Within ML-r2SCAN+rVV10 with HSE06 band edges, R-3m B6O(01-12) on P41212 MgAs4(100) is found to have a valence-band offset (B6O minus MgAs4) of -1.06 eV.

Within ML-r2SCAN+rVV10 with HSE06 band edges, a tetragonal CdGeAs2(110)/cubic perovskite KMgH3(110) junction is found to have a valence-band offset (CdGeAs2 minus KMgH3) of 2.38 eV.

a loellingite FeAs2(010)/rhombohedral Ge4As2Te7(0001) junction was studied in ML-r2SCAN+rVV10 with HSE06 band edges, where its valence-band offset (FeAs2 minus Ge4As2Te7) equals -0.95 eV.

Within ML-r2SCAN+rVV10 with HSE06 band edges, a tetragonal BAsO4(100)/hexagonal MoSe2(0001) junction is found to have a valence-band offset (BAsO4 minus MoSe2) of -5.71 eV.

Within ML-r2SCAN+rVV10 with HSE06 band edges, an ilmenite-type CaSnO3(01-12)/cubic BP(110) junction is found to have a valence-band offset (CaSnO3 minus BP) of -3.30 eV.

a rhombohedral CsICl2(10-11)/tetragonal CuGaS2(110) junction was studied in ML-r2SCAN+rVV10 with HSE06 band edges, where its valence-band offset (CsICl2 minus CuGaS2) equals -1.09 eV.

P4/nmm LaSF(001) on Pm-3m SrZrO3(100), fit 4 was studied in ML-r2SCAN+rVV10 with HSE06 band edges, where its valence-band offset (LaSF minus SrZrO3) equals 0.12 eV.

a cubic SrTiO3(100)/trigonal MgAl2C2(0001) junction was studied in ML-r2SCAN+rVV10 with HSE06 band edges, where its valence-band offset (SrTiO3 minus MgAl2C2) equals -2.85 eV.

Within ML-r2SCAN+rVV10 with HSE06 band edges, a tetragonal La2O2Te(101)/trigonal Tm2O2S(01-11) junction (remark: 4f levels left out) is found to have a valence-band offset (La2O2Te minus Tm2O2S) of 1.83 eV.

a trigonal MgBe2N2(10-11)/cubic BaSnO3(100) junction, coincidence cell 2 was studied in ML-r2SCAN+rVV10 with HSE06 band edges, where its valence-band offset (MgBe2N2 minus BaSnO3) equals 2.05 eV.

Within ML-r2SCAN+rVV10 with HSE06 band edges, Fm-3m RbCl(100) on Pnma YInO3(001) is found to have a valence-band offset (RbCl minus YInO3) of -1.94 eV.

a cubic BaTe(100)/monoclinic As2Se3(010) junction was studied in ML-r2SCAN+rVV10 with HSE06 band edges, where its valence-band offset (BaTe minus As2Se3) equals 0.71 eV.

a cubic ScPdSb(110)/rhombohedral Y6WO12(10-11) junction, coincidence cell 2 was studied in ML-r2SCAN+rVV10 with HSE06 band edges, where its valence-band offset (ScPdSb minus Y6WO12) equals 3.96 eV.

Within ML-r2SCAN+rVV10 with HSE06 band edges, a tetragonal AgTcO4(001)/monoclinic ZrO2(11-1) junction is found to have a valence-band offset (AgTcO4 minus ZrO2) of -0.24 eV.

P21/c SrNb2O6(010) on Pca21 HfO2(100) was studied in ML-r2SCAN+rVV10 with HSE06 band edges, where its valence-band offset (SrNb2O6 minus HfO2) equals -0.06 eV.

Within ML-r2SCAN+rVV10 with HSE06 band edges, a bixbyite Dy2O3(110)/rhombohedral Al2O3(01-12) junction (remark: 4f levels left out) is found to have a valence-band offset (Dy2O3 minus Al2O3) of 0.45 eV.